Machine-learning estimates for materials that may not exist

Within ML-r2SCAN+rVV10, amorphous Bi2O3-Al2O3-ZrO2 (molar ratio 70:11.8:18.2) (remark: a learned potential made the glass) is found to have an energy of formation of -1.80 eV atom⁻¹.
amorphous HfO2-SiO2-La2O3 (molar ratio 81.1:13.7:5.3) was studied in ML-r2SCAN+rVV10 (remark: a learned potential made the glass), where its energy of formation equals -3.65 eV atom⁻¹.
amorphous Zn66Ga20Te14 oxide was studied in ML-r2SCAN+rVV10 (remark: a learned potential made the glass), where its energy of formation equals -1.65 eV atom⁻¹.
amorphous Na2O-TeO2 (molar ratio 72.4:27.6) was studied in ML-r2SCAN+rVV10 (remark: a learned potential made the glass), where its energy of formation equals -1.75 eV atom⁻¹.
Within ML-r2SCAN+rVV10, amorphous Ge0.9P0.1O1.65N0.27 (remark: a learned potential made the glass) is found to have an energy of formation of -1.58 eV atom⁻¹.
amorphous ZnO-MgO-Al2O3 (molar ratio 74.6:21.8:3.6) was studied in ML-r2SCAN+rVV10 (remark: a learned potential made the glass), where its energy of formation equals -1.93 eV atom⁻¹.
amorphous Sc82H18 (1.858 g/cm3) was studied in ML-r2SCAN+rVV10 (remark: a learned potential made the glass), where its energy of formation equals -0.13 eV atom⁻¹.
Within ML-r²SCAN, amorphous Co81Ta10Nb9 (remark: a learned potential made the glass) is found to have an energy of formation of 0.07 eV atom⁻¹.
amorphous Si0.76Sc0.2B0.04O1.59N0.2 was studied in ML-r2SCAN+rVV10 (remark: a learned potential made the glass), where its energy of formation equals -2.85 eV atom⁻¹.
amorphous La59Ni41 was studied in ML-r²SCAN (remark: a learned potential made the glass), where its energy of formation equals -0.17 eV atom⁻¹.
amorphous Ga17Sb16Te58Se9 was studied in ML-r2SCAN+rVV10 (remark: a learned potential made the glass), where its energy of formation equals -0.15 eV atom⁻¹.
Within ML-r2SCAN+rVV10, amorphous La2O3-Al2O3-HfO2-ZrO2 (molar ratio 31.3:21.4:36.6:10.7) (remark: a learned potential made the glass) is found to have an energy of formation of -3.63 eV atom⁻¹.
Within ML-r2SCAN+rVV10, amorphous La2O3-TiO2-BaO (molar ratio 31.6:52.6:15.8) (remark: a learned potential made the glass) is found to have an energy of formation of -3.57 eV atom⁻¹.
Within ML-r2SCAN+rVV10, amorphous Te37As30Se21W12 (remark: a learned potential made the glass) is found to have an energy of formation of -0.04 eV atom⁻¹.
Within ML-r2SCAN+rVV10, amorphous Mo47La39Zr14 oxide (remark: a learned potential made the glass) is found to have an energy of formation of -3.05 eV atom⁻¹.
Within ML-r2SCAN+rVV10, amorphous In2O3-TeO2-SnO2-ZnO (molar ratio 22.7:39.3:20.9:17.2) (remark: a learned potential made the glass) is found to have an energy of formation of -1.61 eV atom⁻¹.
amorphous Co61B28W11 was studied in ML-r²SCAN (remark: a learned potential made the glass), where its energy of formation equals 0.03 eV atom⁻¹.
amorphous ZrO2-K2O-HfO2 (molar ratio 51.2:22:26.8) was studied in ML-r2SCAN+rVV10 (remark: a learned potential made the glass), where its energy of formation equals -3.33 eV atom⁻¹.
Within ML-r2SCAN+rVV10, amorphous Ta2O5-SiO2-Ga2O3-TiO2 (molar ratio 30.1:38.2:16.9:14.7) (remark: a learned potential made the glass) is found to have an energy of formation of -2.82 eV atom⁻¹.
amorphous Ni68Ir18Zr8P6 was studied in ML-r²SCAN (remark: a learned potential made the glass), where its energy of formation equals -0.12 eV atom⁻¹.
amorphous HfO2-PbO (molar ratio 76:24) was studied in ML-r2SCAN+rVV10 (remark: a learned potential made the glass), where its energy of formation equals -3.27 eV atom⁻¹.
Within ML-r²SCAN, amorphous Mo42Zr44Al14 (remark: a learned potential made the glass) is found to have an energy of formation of 0.04 eV atom⁻¹.
Within ML-r²SCAN, amorphous Cr84B7C7Hf2 (remark: a learned potential made the glass) is found to have an energy of formation of 0.38 eV atom⁻¹.
amorphous Sn60Hf22Zn13Si5 oxide was studied in ML-r2SCAN+rVV10 (remark: a learned potential made the glass), where its energy of formation equals -2.23 eV atom⁻¹.